Estimates, from a fitted model

Columns: ML-estimated formation energy [eV/atom]; ML-estimated Young's modulus [GPa]
Y7S6Cl9 = -2.55 45.0
TmBa3 = 0.03 16.4
BiCs = -0.49 16.6
NiFe2Se2Cl16 = -0.73 19.4
iron triiodide = -0.30 20.1
Yb2Te3O12 = -1.97 140
hexagonal ZnTi2 (P63/mmc, hexagonal) = -0.15 141
Ru2Nb = -0.15 256